| Compound | Symmetry | System | Functional | Remark | Result |
|---|---|---|---|---|---|
| cubic TcSc3N4 | Pm-3m | - | ML-r2SCAN | - | predicted band gap Eg 0.00 eV |
| Ba4MgSi2N6 | Fddd | B on Si's site | ML-HSE06 | further charges may be stable | (0/+) CTL above the VBM 0.48 eV |
| 1L PbI2/TaN(110) interface | - | - | ML-r²SCAN+rVV10 | - | unrelaxed work of separation W_sep 2.37 J/m² |
| PaCd2SbTe3O3 | R3 | - | ML-r2SCAN | - | average electron effective mass 2.05 m_0 |
| a-Ag–As–S (7 at.% Ag, 19 at.% As and 74 at.% S) | - | - | ML-r²SCAN with HSE06's shift | a learned potential made the glass; this method failed a lab check | predicted Tauc bandgap Eg 1.71 eV |
| a-Si0.242C0.714N0.044:H (9 at.% H, density 2.289 g/cm³) | - | - | ML-r²SCAN+rVV10 | a learned potential made the glass | Young's modulus 183 GPa |
| a-Y-Si-Ti-O-N (cation ratio Y:Si:Ti = 49:44:7, N/(N+O) = 0.23) | - | - | ML-r2SCAN | a learned potential made the glass | ΔEf -2.92 eV atom⁻¹ |
| Ca3Zn2Sn3Sb5Pb2 | R3m | - | ML-r2SCAN | - | room-temperature resistivity 103 μΩ·cm |
| TaPdAu4 | C2/m | (10-1) surface | ML-r2SCAN | - | E_surf 1.30 J/m² |
| junction between β-Al0.25In0.5Ga1.25O3 and β-Al1.25In0.5Ga0.25O3, strained to β-Al1.25Ga0.75O3 (−201) | - | - | an ML model of a dielectric-dependent hybrid+SOC | this method failed a lab check | electron barrier from β-Al0.25In0.5Ga1.25O3 into β-Al1.25In0.5Ga0.25O3 0.69 eV |
| a-Zr0.55La0.29Ta0.16Ox | - | - | ML-r²SCAN+rVV10 | a learned potential made the glass | mass density 6.22 g/cm^3 |
| In0.1875Al0.8125As0.5P0.5/In0.3125Al0.5Ga0.1875P on AlP(110) | - | - | ML-HSE06+SOC | this method failed a lab check | hole barrier from In0.1875Al0.8125As0.5P0.5 into In0.3125Al0.5Ga0.1875P 0.16 eV |
| tetragonal V2Te3 | I4/mmm | - | ML-r2SCAN | - | elastic shear modulus 26.6 GPa |
| Ge covered by amorphous GaNdO3 | - | - | ML-r²SCAN with hybrid band edges | a learned potential made the glass; this method failed a lab check; 4f levels left out | electron barrier from Ge into GaNdO3 1.95 eV |
| Rb2HgO2(001) on top of PtO2(110), lattice match 2 | - | - | ML-r²SCAN+rVV10 with HSE06 band edges | - | hole barrier from Rb2HgO2 into PtO2 0.65 eV |
| Fe–Ti–Ta metallic glass (56 at.% Fe, 22 at.% Ti and 22 at.% Ta) | - | - | ML-r2SCAN | a learned potential made the glass | energy of formation 0.08 eV atom⁻¹ |
| ZrRu on In2AsP(001) | - | - | ML-r2SCAN | - | energy per unit interface area 0.22 J/m² |
| a-Al0.38Zr0.23Nb0.23Si0.16Ox | - | - | ML-r²SCAN with HSE06's shift | a learned potential made the glass; this method failed a lab check | predicted Tauc bandgap Eg 4.54 eV |
| monoclinic Sr5Ge2N6 | C2/c | substitutional silicon impurity at the nitrogen site (Si_{N}) | ML-HSE06 | further charges may be stable | (-/0) CTL above the VBM 1.54 eV |
| hexagonal ZrB2 | P-6 | - | ML-r2SCAN | - | elastic shear modulus 235 GPa |
| tetragonal MgBa2Si2O7 | P-42_1m | - | ML-HSE06 | - | high-frequency dielectric constant 2.73 |
| TaF4 homobilayer | - | - | ML-r²SCAN+rVV10 | this method failed a lab check | work of separation W_sep 0.444 J/m² |
| 4H-SiC covered by amorphous La2Hf2O7 | - | - | ML-r²SCAN with hybrid band edges | a learned potential made the glass; this method failed a lab check | electron barrier from 4H-SiC into La2Hf2O7 0.52 eV |
| Ba7Ca2CeTh2As10 | Ibam | - | ML-r²SCAN+rVV10 | - | bulk modulus B0 46.2 GPa |